In place of calculations or measurements, all entries below give a machine-learned model's estimate of what the named method would yield. Some random noise has been added.

Entry for Sr on Si's site next to vanadium on Si's site in diamond cubic Si (Fd-3m): estimated HSE06 E_bind (positive if bound) for neutral defects = 3.1 eV.
For the Be$_{Si}$–N$_{i}$ center in Si (elemental silicon), estimated HSE06 gives the binding energy E$_{b}$ (isolated defects minus complex) for neutral pair from neutral constituents as 2.3 eV.
System: a single Ag interstitial added to a single C4V defect in diamond-cubic Ge (remark: all defects neutral); functional: estimated HSE06; interstitial-to-cluster binding energy: about 3.91 eV.
Checked the estimated HSE06 binding energy (neutral defects, energy released on pairing) for substitutional Zn next to Hf at an interstitial site (Zn_Ge–Hf_i) in Ge (germanium) and got 1.8 eV.
Our estimated HSE06 estimate of the interstitial trapping energy (energy before capture minus energy after, neutral charge states throughout) for an interstitial Ru atom added to a cluster of four Mg substituted next to a vacancy in diamond cubic Si (Fd-3m) is 2.93 eV.
We report the estimated HSE06 pair binding energy for neutral pair from neutral constituents (energy released on pairing) for a pair made of a F interstitial defect and a substitutional Pd dopant in Ge as 1.0 eV.
If estimated HSE06 is used for a vacancy with one As and one Ge on neighbouring lattice sites in diamond cubic elemental silicon, the resulting cluster binding energy (isolated neutral vacancy and dopants minus the neutral cluster) is 2.5 eV.
The predicted complex binding energy (isolated defects minus complex) for neutral pair from neutral constituents for F on Si's site next to interstitial Na in diamond cubic Si (Fd-3m), using estimated HSE06, is 2.08 eV.
The entry for the complex formed by Ge-site Sc and Si-site Pd (ScGe–PdSi) in zinc-blende GeSi (F-43m, modeled as an ordered alloy) records the estimated HSE06 complex binding energy for neutral defects (positive = bound) as 1.76 eV.
The total binding energy for a vacancy decorated with one Sb and two Bi on adjacent substitutional sites in diamond cubic Si (Fd-3m) (remark: all defects neutral), according to estimated HSE06, is about 5.1 eV.
At the estimated HSE06 level, the binding energy (positive if they attract) (between neutral defects) for a complex of substitutional Cl and N at an interstitial site in diamond-cubic germanium is about 1.8 eV.
The entry for Al_i–Ag_i in α-germanium records the estimated HSE06 binding energy (positive if they attract) (between neutral defects) as 1.1 eV.
For a system consisting of an interstitial Zn atom attached to a complex of one vacancy and three Mg on adjoining lattice sites in Ge (remark: all defects neutral), the estimated HSE06 interstitial trapping energy is about 2.75 eV.
With the estimated HSE06 functional, the binding energy for neutral defects (> 0 is attractive) for Ag on Si's site next to Sr on Ge's site in zinc-blende SiGe (F-43m, an ordered alloy) works out to 1.9 eV.
The predicted association energy (positive = bound) for neutral pair from neutral constituents for a Nb_i-C_i pair in zinc-blende SiGe (chemically ordered alloy), using estimated HSE06, is 1.7 eV.
